Properties predicted by machine learning for possibly hypothetical materials

Task: estimate the ML-r2SCAN+rVV10 result for tetragonal MoSi2 (001) deposited on tetragonal Zr2Si (001) (remark: this method failed a lab check).
Answer: W_sep 4.47 J m⁻²

Q: What does an ML model of a dielectric-dependent hybrid with spin–orbit coupling give for β-In0.5Ga1.5O3/β-Al0.5Ga1.5O3 on a (010) β-Al0.25Ga1.75O3 substrate (remark: this method failed a lab check)?
A: The band offset VBM(β-In0.5Ga1.5O3) − VBM(β-Al0.5Ga1.5O3) is 0.00 eV.

Q: What does ML-r2SCAN give for glassy Zr0.42Si0.35Ba0.23O1.77 (remark: a learned potential made the glass)?
A: The static dielectric constant is 13.0.

Q: What does an ML model of a learned potential give for glassy Si0.71La0.23Ge0.06O1.885?
A: The mass density (ρ) is 3.24 g/cm3.

Q: What does ML-r2SCAN+rVV10 give for orthorhombic Rb2PtS2 (001) deposited on monoclinic Bi2In4S9 (100), lattice match 2 (remark: this method failed a lab check)?
A: The W_sep is 0.36 J m⁻².

Task: estimate the ML-HSE06 result for a (001)-oriented surface of rubidium sodium telluride RbNaTe in P4/nmm (from the bulk band edges).
Answer: valence band maximum below the vacuum level 3.61 eV

Task: estimate the ML-r2SCAN+rVV10 result for amorphous Al49Si28Ca12La11 oxide (remark: a learned potential made the glass).
Answer: mass density (ρ) 3.30 g/cm3

Task: estimate the ML-r2SCAN with HSE06 band edges result for TaNi2/GaN (0001) (remark: this method failed a lab check).
Answer: Schottky barrier height for electrons 0.71 eV

Task: estimate the ML-r2SCAN result for melt-quenched amorphous Co0.72Sc0.08B0.2 (remark: a learned potential made the glass).
Answer: energy of formation ΔEf -0.05 eV per atom

Task: estimate the ML-r2SCAN result for La12Ga5Al in Immm.
Answer: estimated bandgap energy 0.00 eV

Q: What does ML-r2SCAN+rVV10 give for Mo(110) on TiSi2(010) (C49 structure) (remark: this method failed a lab check)?
A: The W_sep is 4.33 J m⁻².

Task: estimate the ML-r2SCAN result for glassy silicon boron aluminum oxynitride (B/(Si+B+Al) = 0.36, Al/(Si+B+Al) = 0.21, N/(N+O) = 0.47) (remark: a learned potential made the glass).
Answer: static dielectric constant 6.14

Q: What does ML-r2SCAN give for the neutral point defect v_Ga in platinum gallium telluride Pt2Ga2Te in P6_3/mmc (gallium chemical potential at its upper limit)?
A: The ΔEf is 1.85 eV.

Task: estimate the ML-r2SCAN result for Zn/AlP (110).
Answer: γ_int 0.84 J m⁻²

Task: estimate the ML-revTPSS result for MgInGa6 intermetallic in Pmm2.
Answer: estimated bandgap energy 0.00 eV

Task: estimate the ML-r2SCAN+rVV10 result for amorphous Co74Ge26 oxide (remark: a learned potential made the glass).
Answer: mass density (ρ) 5.13 g/cm3